Estimates, from a fitted model

# ML-estimated Poisson coefficient; ML-estimated Debye characteristic temperature [K]; ML-estimated thermal conductivity [W/(cm K)]; ML-estimated melting point [K]; ML-estimated enthalpy of formation [eV/atom]
KRb3SnO4: 0.32 218 0.010 1107 -1.76
Ca3Co(CO)3: 0.32 400 0.041 1445 -1.67
Pr3TlC: 0.23 232 0.017 1533 -0.46
H5O2SN: 0.31 300 0.013 384 -0.61
YTm2Ga2: 0.26 244 0.076 1559 -0.64
GdPtC: 0.32 277 0.09 2033 -0.74
Ga0.18Cu2Se3Ge0.82: 0.28 245 0.016 1011 -0.33
Zr2H3C3N2: 0.27 447 0.067 1236 -0.67
Ti0.05Hf0.95O0.94: 0.27 409 0.052 2730 -2.80
NFeV: 0.27 608 0.13 1868 -0.72
Y0.03Zr0.97O1.971: 0.30 571 0.055 2679 -3.82
TlCo3C: 0.31 355 0.10 1319 0.15
P-3m1 Mg0.91Mn0.09O2H2: 0.19 564 0.09 955 -1.85
Rb7Sn3BrCl18: 0.27 150 0.0072 771 -1.76
TaNbMo: 0.36 307 0.60 2570 -0.12
FeHf3O: 0.28 301 0.071 2075 -1.25